Calculated results with some random noise added

approximate HSE06 predicts that an interstitial O atom adjacent to O at an interstitial site in monoclinic ZrO2 [P21/c] (remark: O_i–O_i(0) is lower with its parts further apart) has a binding energy (positive if they attract) (between neutral defects) of -0.58 eV.

approximate HSE06 predicts that an extra, interstitial O atom beside Sn replacing a Ga atom in β-Ga2O3 has a binding energy when E_F lies at the host's own trapped hole's level of -0.21 eV.

approximate HSE06 predicts that the nearest-neighbour pair of one N atom in an interstitial position and one O atom in place of a host C atom in 4H-SiC (remark: O_C–N_i(0) can rearrange into a lower defect; O_C–N_i can rearrange into a lower defect; N_i can rearrange into a lower defect) has a neutral binding energy of 2.93 eV.

approximate HSE06 predicts that a complex of C at an O site and a H interstitial in HfO2 [Pca21] has a binding energy, neutral complex from neutral partners of 3.89 eV.

approximate HSE06 predicts that C at a site normally held by N directly beside a vacancy on the N sublattice in wurtzite AlN has an energy lowering upon pairing, C_N(-1) + v_N(0) → C_N–v_N(-1) of -0.03 eV.

approximate HSE06 predicts that Nb on Ti's site next to a vacancy of Sr in tetragonal SrTiO3 (remark: sensitive to the host's soft mode; the perfect host can distort, which the reference lacks) has a binding energy associated with Nb_Ti(+1) + v_Sr(-2) → Nb_Ti–v_Sr(-1) of 0.02 eV.

approximate HSE06 gives a missing Al atom beside Ca in place of one La atom in rhombohedral LaAlO3 a binding energy (attraction positive) for Ca_La(-1) + v_Al(-3) → Ca_La–v_Al(-4) of -0.26 eV.

approximate HSE06 predicts that La substituting for Zr next to one C atom in place of a host O atom in Hf0.5Zr0.5O2 in hafnia's polar orthorhombic form, with Hf and Zr in alternate (001) planes has a binding energy (positive if they attract) (C_O(+1) + La_Zr(-1) → C_O–La_Zr(0)) of 0.99 eV.

approximate HSE06 predicts that a C interstitial beside P substituting for C in diamond (remark: P_C–C_i(0) is lower with its parts further apart) has a binding energy (positive if they attract) (between neutral defects) of 3.47 eV.

approximate HSE06 gives F on O's site next to F on O's site in sinoite (Si2N2O) (remark: the host may rearrange around F_O(0)) a charge-neutral pair binding energy of 1.97 eV.

approximate HSE06 predicts that B at a Si site paired with a H atom at an interstitial site in diamond cubic Si [Fd-3m] has a complex binding energy, B_Si(-1) + H_i(+1) → B_Si–H_i(0) of 0.14 eV.

approximate HSE06 predicts that C on Ga's site next to Zn on Ga's site in wurtzite GaN [P63mc] has a pair binding energy (C_Ga(+1) + Zn_Ga(0) → C_Ga–Zn_Ga(+1)) of 1.04 eV.

approximate HSE06 predicts that B on Si's site next to C on O's site in α-quartz SiO2 [P3221] has an energy lowering upon pairing, B_Si(-1) + C_O(-1) → B_Si–C_O(-2) of -0.84 eV.

approximate HSE06 predicts that a complex of substitutional Ga on the Si sublattice and a Ga_Si substitution in SiGe, ordered as zinc blende (the real alloy is random) has a E_B (neutral) of 0.55 eV.

approximate HSE06 gives phosphorus substituting for silicon next to phosphorus replacing a silicon atom in β-Si3N4 [P63/m] a binding energy, neutral complex from neutral partners of 2.55 eV.

approximate HSE06 predicts that Si occupying one As site paired with the H interstitial at nearest-neighbour distance in cubic BAs has a binding energy (Fermi level at the valence band's top) of 2.03 eV.